Compound, Symmetry, System, Functional, Remark, Result
"Ca5P3O12F(10-11)/CuGaSe2(101) interface, fit 2", -, -, ML-r2SCAN+rVV10 with HSE06 band edges, -, valence offset (film less substrate) -3.13 eV
Sr2Mo, No. 225, (111) surface, ML-r2SCAN, -, surface energy 0.36 J/m2
KPtSb2, No. 63, -, ML-r2SCAN+rVV10, -, formation energy -0.53 eV/atom
Os3Sn/SiO2 interface, -, -, ML-r2SCAN, a learned potential made the glass, unrelaxed work of separation 0.15 J/m²
Y9GaSe11, No. 5, -, ML-r2SCAN+rVV10, -, bulk modulus 63 GPa
BiSb3S6, No. 160, "one bismuth and one antimony atom with their lattice sites swapped, charge: 0", ML-r2SCAN+rVV10, -, energy to exchange two nearby atoms -0.19 eV
Zr5Sn3S, No. 193, (11-22) surface, ML-r2SCAN, -, work function 3.84 eV
TlPbAuO2, C2/c, (211) surface, ML-r2SCAN, -, surface energy 0.26 J/m2
WGe2/AlGaN2(000-1), -, -, ML-r2SCAN, -, interface energy 2.13 J/m²
BiGaRh2S6, P21/m, (010) surface, ML-r2SCAN, -, surface energy 0.67 J/m2
SrWO4(001)/Na3AgO2(001) interface, -, -, ML-r2SCAN+rVV10 with HSE06 band edges, -, valence offset (film less substrate) -3.51 eV
Sc3Al2B2W, Cmm2, -, ML-r2SCAN, -, plasma frequency 3.14 eV